ML estimates for known or invented materials:

crystal, symmetry, method, shear modulus [GPa]
O7 Te2 Tl2, Imma, ML-r²SCAN, 63
Mn1 Nb1 O8 Ti2, Cmmm, ML-r2SCAN+U, 99